To the reader: each result here is what a machine-learned model estimates the named functional would give, not a calculation or measurement. Some random noise has been added.

[ML-HSE] The binding energy (positive if they attract) (between neutral defects) for B on Hf's site next to interstitial Ti in monoclinic HfO2 (P21/c) is 5.8 eV.
The bulk-to-interface transfer energy (dopant energy at the best interface site minus that in the semiconductor) for substitutional beryllium at the junction of Cd (hcp) and Si (001) (remark: an idealized interface), according to ML-r²SCAN, is -1.6 eV.
Checked the ML-HSE binding energy (positive if they attract) (between neutral defects) for a nearest-neighbor Alᵢ–Tiᵢ pair in Ge and got 1.5 eV.
Turning to a lithium–sulfur defect pair (Li_{Ge}–S_{Si}) in zincblende GeSi (F-43m, ordered alloy phase), the ML-HSE pair binding energy for neutral defects (> 0 is attractive) amounts to 2.8 eV.
This section concerns antimony on a host lattice site at the RhSi/Ge (001) interface (remark: an idealized interface), whose bulk-to-interface segregation energy in ML-r²SCAN is about -1.2 eV.
With exchange and correlation described by ML-r²SCAN, the segregation energy (final minus initial energy as the dopant leaves the semiconductor interior for the best interface site) for the Al_Si substitutional defect at the interface of Si (111) with an overlayer of YB2 (relaxed from COD 1510853) (remark: an idealized interface) is about -0.6 eV.
For the complex binding energy (positive if bound) for neutral defects of a substitutional platinum impurity at the magnesium site paired with a substitutional platinum impurity at the magnesium site in B1 magnesia, ML-HSE yields 1.1 eV.
Turning to the Ni(Ge)–Ca(Ge) pair in zinc-blende SiGe (an ordered alloy), the ML-HSE association energy (positive means attraction) for neutral pair from neutral constituents amounts to 0.95 eV.
Here the relaxed separation energy per unit area for the Au (001)/CaMoO4 (001) boundary decorated with boron impurities at 1.3e15 cm⁻² (remark: this method failed a lab check: a work of adhesion's change between two substrates) is given by ML-r2SCAN+rVV10 as 0.8 J m⁻².
Applied to the AsSV cluster in Si, ML-HSE gives the total association energy (energy released when the vacancy and all dopants come together, all species neutral) as 4.6 eV.
